Ga3Nb2 (R-3m, No. 166) by ML-r2SCAN+rVV10 -> interband contribution to ε_2 at 5 eV 13.2
W11Cr5 (P4/mmm, No. 123) by ML-r2SCAN -> interband contribution to ε_2 at 5 eV 22.3
Ba3Ti2Nb2Pt6Au5 (Immm) by ML-r2SCAN -> interband contribution to ε_2 at 5 eV 7.89
NiPdAl (Cmcm) by ML-r2SCAN -> interband contribution to ε_2 at 5 eV 6.60
PtNb4P (C2, No. 5) by ML-r2SCAN -> interband contribution to ε_2 at 5 eV 11.8
ZnBe9La2 (P4/mmm, No. 123) by ML-r2SCAN -> interband contribution to ε_2 at 5 eV 7.31
CoHfSi (Pnma, No. 62) by ML-r2SCAN -> interband contribution to ε_2 at 5 eV 10.2
Ir4Sb3S5 (R3) by ML-r2SCAN -> interband contribution to ε_2 at 5 eV 11.6